Machine-learning estimates, not calculations

Calculations on interstitial K next to interstitial O in alpha-quartz SiO2 (space group P3221) with estimated HSE06 hybrid DFT yield a binding energy (positive if they attract) (between neutral defects) of 5.04 eV.
Calculations on In on Al's site next to Sc on Al's site in α-Al2O3 (space group R-3c) with ML-predicted HSE06 hybrid DFT (remark: shallow levels aren't counted) yield a transition level above valence band (0/-2) of 7.41 eV.
With ML-predicted HSE06 hybrid DFT, we obtain for interstitial F next to interstitial N in diamond cubic Si (space group Fd-3m) a binding energy (positive if they attract) (between neutral defects) of 2.43 eV.
Calculations on the phosphorus-rhenium pair (PHf–ReHf) in baddeleyite-type hafnia with surrogate HSE06 hybrid DFT yield a binding energy (positive if they attract) (P_Hf(-1) + Re_Hf(-2) → P_Hf–Re_Hf(-3)) of 0.45 eV.
Calculations on vacancy-mediated tellurium diffusion on the phosphorus sublattice in cubic InP (indium(III) phosphide) (space group #216) (zinc-blende, net charge 0) with surrogate r2SCAN meta-GGA yield a migration barrier of 2.52 eV.
Calculations on the lithium-selenium pair (Li(W)–Seᵢ) in 2H-tungsten diselenide with surrogate HSE06 hybrid DFT (remark: shallow levels aren't counted) yield a transition level above valence band (-3/-4) of 1.38 eV.
With ML-HSE06 hybrid DFT, we obtain for Ag on Ga's site next to N on As's site in zinc-blende GaAs (space group F-43m) (remark: shallow levels aren't counted) a transition level above valence band (-1/-2) of 0.55 eV.
With surrogate HSE06 hybrid DFT, we obtain for Cl on O's site next to F on O's site in Cu2O (space group Pn-3m) a binding energy (positive if they attract) (between neutral defects) of 0.98 eV.
Calculations on Ca on Y's site next to Zn on Y's site in cubic Y2O3 (space group Ia-3) with ML-predicted HSE06 hybrid DFT yield a binding energy (positive if they attract) (Ca_Y(-1) + Zn_Y(+1) → Ca_Y–Zn_Y(0)) of 0.74 eV.
With ML-HSE06 hybrid DFT, we obtain for the arsenic-ruthenium pair (AsSi–RuSi) in 4H-silicon carbide a binding energy (positive if they attract) (As_Si(+1) + Ru_Si(-1) + e⁻ → As_Si–Ru_Si(-1)) of 0.52 eV.
Calculations on Se on N's site next to Y on Al's site in wurtzite AlN (space group P63mc) with ML-predicted HSE06 hybrid DFT (remark: shallow levels aren't counted) yield a transition level above valence band (0/-1) of 5.55 eV.
With ML-predicted HSE06 hybrid DFT, we obtain for the yttrium-carbon pair (Y(La)–Cᵢ) in hexagonal lanthana a binding energy (positive if they attract) (Y_La(0) + C_i(0) → Y_La–C_i(0)) of 0.38 eV.
With ML-predicted HSE06 hybrid DFT, we obtain for the magnesium-lithium pair (Mg(In)–Liᵢ) in CuAu-I ordered In₀.₅Ga₀.₅As (an ordered alloy) a binding energy (positive if they attract) (Mg_In(-1) + Li_i(+1) → Mg_In–Li_i(0)) of 0.31 eV.
With surrogate HSE06 hybrid DFT, we obtain for Ag on Ge's site next to Al on Ge's site in alpha-quartz GeO2 (space group P3121) a binding energy (positive if they attract) (Ag_Ge(+1) + Al_Ge(0) → Ag_Ge–Al_Ge(+1)) of 1.12 eV.
Calculations on the zinc-chromium pair (Zn(Zr)–Crᵢ) in monoclinic zirconium dioxide (space group #14) with estimated HSE06 hybrid DFT yield a binding energy (positive if they attract) (Zn_Zr(-2) + Cr_i(0) → Zn_Zr–Cr_i(-2)) of 0.73 eV.
Calculations on the germanium-phosphorus pair (GeB–PB) in hexagonal boron nitride with estimated HSE06 hybrid DFT yield a binding energy (positive if they attract) (Ge_B(+1) + P_B(+1) → Ge_B–P_B(+2)) of -0.25 eV.